Learned estimates of DFT results for known or invented materials

Tm$_{4}$ZrN$_{5}$ [I4/m] was studied in ML-r2SCAN (remark: 4f levels left out), where its estimated band-gap energy equals 0.00 eV.

a Si channel with an amorphous Zr$_{0.6}$Ga$_{0.4}$O$_{1.8}$ dielectric was studied in ML-r2SCAN with hybrid band edges (remark: a learned potential made the glass; this method failed a lab check), where its CBO (Zr$_{0.6}$Ga$_{0.4}$O$_{1.8}$ relative to Si) equals 0.95 eV.

Hf$_{4}$ZrIn$_{3}$Pt$_{28}$ [P$\bar{3}$1c] was studied in ML-r2SCAN, where its shear modulus equals 89 GPa.

In$_{10}$SbAs$_{7}$P$_{2}$ [Cc] was studied in ML-QSGW, where its estimated band-gap energy equals 0.70 eV.

Within ML-r2SCAN, the a-SiO$_{2}$/a-HfO$_{2}$ interface with Nd–Sc oxide interlayer (cation ratio 50:50, total cation dose 3.6×10¹⁴ cm⁻²) (remark: a learned potential made the glass; this method failed a lab check; the HfO2 is largely crystalline) is found to have a V$_{t}$ shift of -0.381 V.

Within ML-r2SCAN, the (510) surface of PtSn [C2/m] is found to have a work function φ of 4.66 eV.

ZrCo$_{2}$B$_{2}$ [I4/mmm] was studied in ML-r2SCAN, where its shear modulus equals 176 GPa.

FeCuAl [Fm$\bar{3}$m] was studied in ML-r2SCAN+rVV10, where its formation energy per atom equals -0.10 eV/atom.